Bi2SnTb2Cs2O9 in Cc, monoclinic; ML-r2SCAN shifted to the HSE06 gap; Abbe number (νd): 26.1